These calculated values have been blurred a little, so none is exact

Formula  Symmetry  Case  Functional  Remark  Result
alpha-Al2O3  R-3c  Ca-on-Al substitution paired with Ca on the Al sublattice at nearest-neighbour distance  approximate HSE06  -  ε(-1/-2) − E_V 1.98 eV
SiC  P63mc  Ru migration by the interstitial mechanism, 4H, charge +2  approximate r2SCAN  -  migration enthalpy (within the (0 0 1) plane) 3.91 eV
monoclinic ZrO2  -  first-neighbour pair formed by Mg substituting for Zr and substitutional Ti on the Zr site  approximate HSE06  the host may rearrange around Mg_Zr–Ti_Zr(+2); the host may rearrange around Mg_Zr–Ti_Zr(+1)  ε(+2/+1) above the valence band maximum 0.32 eV
monoclinic HfO2  P21/c  Y occupying one Hf site paired with a single Si atom replacing Hf at nearest-neighbour distance  approximate HSE06  -  thermodynamic charge transition level (0/-1) from the valence band 1.12 eV
β-Ga2O3  -  first-neighbour pair formed by the Mg-on-Ga substitution and the Be-on-Ga substitution  approximate HSE06  -  neutral binding energy 0.62 eV
diamond-cubic Ge  -  C_Ge substitutional defect as a nearest neighbour of As at a site normally held by Ge  approximate HSE06  -  binding energy for E_F pinned at mid-gap -0.77 eV
α-quartz SiO2  P3221  substitutional Mg on the Si site as a nearest neighbour of C at a site normally held by O  approximate HSE06  C_O–Mg_Si(+2) has rearranged away from the named sites; C_O–Mg_Si(+2) may not be converged; the host may rearrange around Mg_Si(+1); a lower state of Mg_Si(+1) may be missing  complex binding energy with E_F at the valence band's top 7.62 eV
wurtzite AlN  -  Ca substituting for Al directly beside the Zr_Al substitutional defect  approximate HSE06  at or just beyond a band edge in HSE06  -1/-2 level relative to the VBM 5.35 eV
hexagonal La2O3  -  O_i defect adjacent to the H interstitial  approximate HSE06  -  energy released by the reaction H_i(+1) + O_i(-2) → H_i–O_i(-1) 0.96 eV
zinc-blende CdTe  F-43m  nearest-neighbour configuration of P substituting for Te and one Cl atom in place of a host Te atom  approximate HSE06  -  binding energy (positive if they attract) (Fermi level at the conduction band's bottom) 0.92 eV
InGaZnO4  P2/m  mobile interstitial Hf with charge +4, ordered crystalline  approximate r2SCAN  In r2SCAN a form with the displaced host atom further from the guest, or the host further rearranged, lies up to 0.9 eV below the lowest compact form  migration barrier (along [0 1 0]) 1.31 eV
wurtzite BeO  -  In substituting Be and migrating via a Be vacancy in the -1 charge state  approximate r2SCAN  -  migration barrier (within the (0 0 1) plane) 2.29 eV
zinc-blende BAs  -  Si at a site normally held by B with substitutional Si on the B site as its nearest neighbour  approximate HSE06  -  binding energy (positive if they attract) (Si_B(+1) + Si_B(+1) → Si_B–Si_B(+2)) -0.17 eV
β-Si3N4  -  C on the N sublattice immediately neighbouring one C atom in place of a host Si atom  approximate HSE06  -  thermodynamic +3/+2 level above the valence band -0.05 eV
zircon, ZrSiO4  -  complex of a La_Zr substitution and a P_Si substitution  approximate HSE06  -  +1/0 charge-state transition energy above the VBM 0.12 eV
Si2N2O  Cmc21  vacancy left by a missing O atom immediately neighbouring the Si monovacancy  approximate HSE06  v_O–v_Si(-3) may not be converged; v_O–v_Si(-4) may not be converged  -3/-4 level relative to the VBM 5.64 eV